Machine-learning estimates, not calculations

Formula & System & Theory & Remark & Result \\
\hline
corundum (Al2O3) & Na on Al's site next to interstitial F & surrogate HSE06 & shallow levels aren't counted & E(+1/0) − E_VBM 0.7 eV \\
monoclinic ZrO2 & Ga on the Zr site next to Zn substituting for Zr & ML-predicted HSE06 & shallow levels aren't counted & +1/0 level, VBM-referenced 0.53 eV \\